These calculated values have been blurred a little, so none is exact

Q: What does approximate HSE06 give for an extra H atom between lattice sites as a nearest neighbour of F occupying one O site in θ-Al2O3?
A: The fixed-charge binding energy for F_O(+1) + H_i(-1) → F_O–H_i(0) is 0.85 eV.

Task: estimate the approximate HSE06 result for C occupying one Si site with a single P atom replacing Si as its nearest neighbour in α-quartz SiO2.
Answer: neutral-state association energy 0.74 eV

Q: What does approximate HSE06 give for H atom at an interstitial site in the +1 charge state in ZnSe (zinc-blende)?
A: The hopping barrier for long-range diffusion (in all three dimensions) is 0.55 eV.

Task: estimate the approximate r2SCAN result for migration of interstitial hydrogen in ZrSiO4 [I41/amd] (zircon-type, charge +1).
Answer: rate-limiting migration barrier (along [0 0 1]) 0.79 eV

Q: What does approximate HSE06 give for substitutional Be on the Si site in the first coordination shell of Cl substituting for C in 4H-SiC?
A: The binding energy with the Fermi level at mid-gap is 4.54 eV.

Q: What does approximate HSE06 give for La substituting for Hf paired with Ta on the Hf site in Hf0.5Zr0.5O2 in hafnia's polar orthorhombic form, with Hf and Zr in alternate (001) planes (remark: some electrons of La_Hf–Ta_Hf(-4) may be the host's own; some electrons of La_Hf–Ta_Hf(-5) may be the host's own; La_Hf–Ta_Hf(-5) may not be converged)?
A: The ε(-4/-5) above the valence band maximum is 5.49 eV.

Task: estimate the approximate HSE06 result for Ga on the Ti sublattice in the first coordination shell of substitutional Nb on the Ti site in rutile TiO2 [P42/mnm] (remark: sensitive to the host's soft mode).
Answer: binding energy (Fermi level at the host's own trapped electron's level) -0.06 eV

Q: What does approximate HSE06 give for the Al_C-S_C complex in diamond?
A: The binding energy (positive if they attract) (Al_C(-1) + S_C(+2) → Al_C–S_C(+1)) is 2.33 eV.

Q: What does approximate HSE06 give for a Si atom occupying a Hf site beside La replacing a Hf atom in polar orthorhombic HfO2?
A: The location of ε(0/-1) above the valence band edge is 1.45 eV.

Task: estimate the approximate HSE06 result for the Ta_Zr-H_i complex in monoclinic ZrO2 [P21/c].
Answer: association energy for Ta_Zr(+1) + H_i(+1) → Ta_Zr–H_i(+2) -0.18 eV

Task: estimate the approximate HSE06 result for the Al_Zn-Al_Zn complex in zinc-blende ZnS [F-43m].
Answer: transition level above valence band (+2/0) 3.33 eV

Task: estimate the approximate r2SCAN result for Ga on the Ti site paired with a Ti vacancy in TiC [Fm-3m] (rock-salt) (remark: The search reached its limit of time before it had tried every likely hop, so a lower path is likelier than usual; In r2SCAN the search met a form with two or more host atoms on other elements' sites, 3.9 eV under the path's top; The C atoms round a vacancy of Ti can bond to each other in many ways, of which a search meets only some).
Answer: energy barrier for diffusion (excluding formation) (in all three dimensions) 7.6 eV

Task: estimate the approximate HSE06 result for a complex of S at a N site and interstitial N in wurtzite AlN [P63mc] (remark: S_N–N_i(+4) has rearranged away from the named sites; S_N–N_i(+4) may not be converged).
Answer: stabilization energy of the pair in S_N(+1) + N_i(+3) → S_N–N_i(+4) -0.48 eV

Task: estimate the approximate HSE06 result for the S_As-V_In complex in In0.5Ga0.5As, with In and Ga in alternate (001) planes (the real alloy is mostly random) (remark: v_In can rearrange into a lower defect).
Answer: binding energy for all-neutral constituents 1.79 eV

Q: What does approximate HSE06 give for F on N's site next to Fe on Ga's site in hexagonal GaN?
A: The +2/+1 level relative to the VBM is 1.43 eV.

Q: What does approximate HSE06 give for Ca on Y's site next to Zr on Y's site in bixbyite Y2O3?
A: The binding energy (attraction positive) for Ca_Y(0) + Zr_Y(+1) → Ca_Y–Zr_Y(+1) is 0 eV.

Task: estimate the approximate r2SCAN result for Ag(i) with charge +2 in tetragonal SrTiO3 (unpaired electrons: 1).
Answer: long-range migration barrier (in all three dimensions) 2.41 eV

Q: What does approximate HSE06 give for Si_int(+4) in LiTaO3 (rhombohedral)?
A: The migration enthalpy (in all three dimensions) is 2.66 eV.

Task: estimate the approximate r2SCAN result for Sc substituting La and migrating via a La vacancy carrying total charge -3 in hexagonal La2O3.
Answer: diffusion barrier (within the (0 0 1) plane) 1.45 eV

Q: What does approximate HSE06 give for the 1NN complex of Al substituting for Mg with substitutional Al on the Mg site in MgO [Fm-3m]?
A: The binding energy evaluated at mid-gap is -0.12 eV.

Q: What does approximate HSE06 give for the 0 state of Sn_int in GaP (zinc-blende)?
A: The activation energy for migration (in all three dimensions) is 0.83 eV.

Q: What does approximate r2SCAN give for interstitial Zr atoms in the +4 charge state in HfSiO4 [I41/amd] (zircon-type)?
A: The migration energy (along [0 0 1]) is 1.36 eV.

Task: estimate the approximate HSE06 result for Re on W's site next to a vacancy of S in 2H-WS2 [P63/mmc] (remark: the donor level of Re_W is probably too deep).
Answer: defect-pair binding energy for Re_W(+1) + v_S(0) → Re_W–v_S(+1) -0.05 eV

Task: estimate the approximate HSE06 result for C occupying one Ge site next to C substituting for Ge in germanium.
Answer: E(-1/-2) − E_VBM 0.54 eV